PbF<sub>2</sub> (110) on a BaAgSb (10-10) substrate by ML-r2SCAN+rVV10 → shortest distance across 2.25 Å
LaLuO<sub>3</sub> (001) on a ZnO (11-20) substrate by ML-r2SCAN+rVV10 → shortest distance across 1.92 Å
InSb (111)A on a TiO<sub>2</sub> (110) (P4<sub>2</sub>/mnm) substrate by ML-r2SCAN+rVV10 → shortest distance across 2.23 Å
rhombohedral RbLaS2(0001)/A15 Nb3Te(110) interface by ML-r2SCAN+rVV10 → shortest distance across 2.81 Å
Nb (110) on a PbF<sub>2</sub> (110) substrate by ML-r2SCAN+rVV10 → shortest distance across 2.07 Å
Sn (100) on a Te<sub>2</sub>O<sub>5</sub> (001) substrate by ML-r2SCAN+rVV10 → shortest distance across 2.13 Å
Nb<sub>4</sub>O<sub>5</sub> (100) on a CuInSe<sub>2</sub> (101) substrate by ML-r2SCAN+rVV10 → shortest distance across 2.23 Å
MoP (10-10) on a Ta (100) substrate by ML-r2SCAN+rVV10 → shortest distance across 2.42 Å